Task: estimate the ML-r²SCAN result for Zr₆NiZn₅ [Immm, #71].
Answer: estimated energy band gap 0.00 eV

Task: estimate the ML-r²SCAN result for the Li_Ta + Ta_Li antisite pair in Li₄TaO₄ [I4/m, #87] (charge: 0).
Answer: swap energy ΔE_swap for two nearby atoms 2.55 eV